Surrogate-model predictions

ML-estimated r²SCAN+rVV10 predicts that a cubic ErMg(110)/trigonal Co2AlSi2(11-20) stack has a work of separation per unit area of 3.1 J/m^2.
ML-estimated r²SCAN+rVV10 gives I-4 Zr3Te(110) on Fm-3m ThO2(110) (remark: this method failed a lab check: work of separation) a work of separation per unit area of 1.8 J/m^2.
ML-estimated r²SCAN+rVV10 predicts that a hexagonal Mg(10-11)/cubic ZrN(100) stack has a work of separation per unit area of 1.4 J/m^2.
ML-estimated r²SCAN+rVV10 gives a cubic PdAs2(100)/cubic TbTe(100) stack a work of separation per unit area of 1.5 J/m^2.
ML-estimated r²SCAN+rVV10 predicts that a cubic MgRh2O4(110)/cubic BaF2(110) stack has a work of separation per unit area of 1.4 J/m^2.
ML-estimated r²SCAN+rVV10 predicts that a tetragonal HfO2(001)/rhombohedral InF3(10-14) stack has a work of separation per unit area of 1.8 J/m^2.
ML-estimated r²SCAN+rVV10 predicts that Pm-3m ZrRh3(100) on Fm-3m Yb(100) has a work of separation per unit area of 3.3 J/m^2.
ML-estimated r²SCAN+rVV10 predicts that Co(0001) on SrF2(111) (fluorite structure) (remark: this method failed a lab check: a work of adhesion's change between two substrates) has an interface separation energy of 0.5 J/m^2.
ML-estimated r²SCAN+rVV10 predicts that I41/amd MoB(001) on P42/mnm MgSb2O6(100) (remark: this method failed a lab check: work of separation) has a work of separation per unit area of 2.1 J/m^2.
ML-estimated r²SCAN+rVV10 gives a hexagonal YSi2(11-20)/orthorhombic InOF(011) stack (remark: this method failed a lab check: work of separation) a work of separation per unit area of 1.1 J/m^2.
ML-estimated r²SCAN+rVV10 gives P63/mmc Co(10-11) on Cmcm LaRh(010) a work of separation per unit area of 2.6 J/m^2.
ML-estimated r²SCAN+rVV10 predicts that a cubic LaSe(100)/tetragonal ScPO4(110) stack (remark: this method failed a lab check: work of separation) has a work of separation per unit area of 0.8 J/m^2.
ML-estimated r²SCAN+rVV10 predicts that a Sr(001)/diamond-type C(111) stack (remark: this method failed its lab check) has an interface separation energy of 1.2 J/m^2.
ML-estimated r²SCAN+rVV10 predicts that a cubic YPt2(110)/cubic Cu3TaSe4(110) stack (remark: this method failed a lab check: work of separation) has a work of separation per unit area of 1.5 J/m^2.
ML-estimated r²SCAN+rVV10 predicts that a TiAl(101)/Y2SiO5(001) stack (remark: this method failed a lab check: a work of adhesion's change between two substrates) has an interface separation energy of 1.2 J/m^2.
ML-estimated r²SCAN+rVV10 gives a cubic NbIr3(110)/tetragonal Ga2AsP(112) [zincblende (110)] stack (remark: this method failed a lab check: work of separation) a work of separation per unit area of 3.7 J/m^2.
ML-estimated r²SCAN+rVV10 gives Immm Nb3B4(001) on Pm-3m NbRh3(110) a work of separation per unit area of 5.2 J/m^2.
ML-estimated r²SCAN+rVV10 predicts that a TaN(10-10) (P-6m2)/hexagonal Ti(10-10) stack has a work of separation per unit area of 4.2 J/m^2.
ML-estimated r²SCAN+rVV10 predicts that a tetragonal Nb4N5(001)/tetragonal FeNi(001) stack has a work of separation per unit area of 3.2 J/m^2.
ML-estimated r²SCAN+rVV10 predicts that Fd-3m CoCr2O4(100) on C2/c Ba2ZnO3(001) has a work of separation per unit area of 2.2 J/m^2.
ML-estimated r²SCAN+rVV10 predicts that an orthorhombic ThSe2(100)/cubic KBr(100) stack has a work of separation per unit area of 0.2 J/m^2.
ML-estimated r²SCAN+rVV10 gives a hexagonal Ti(0001)/cubic CoSi(110) stack a work of separation per unit area of 4.3 J/m^2.
ML-estimated r²SCAN+rVV10 gives a cubic Ir2P(100)/orthorhombic SrSnO3(010) stack (remark: this method failed a lab check: work of separation) a work of separation per unit area of 3 J/m^2.
ML-estimated r²SCAN+rVV10 predicts that an orthorhombic TiB(210)/cubic YZn(110) stack has a work of separation per unit area of 2.7 J/m^2.